Surrogate-model predictions

According to surrogate r2SCAN+rVV10, a tetragonal MoO₂ (100)/orthorhombic HfGe₂ (021) stack has a work of separation of 1.17 J/m².